{"compound": "orthorhombic Ag5 Br2 P1 S4", "space_group": "Amm2", "method": "ML-r²SCAN+rVV10", "predicted lowest direct bandgap [eV]": 1.73}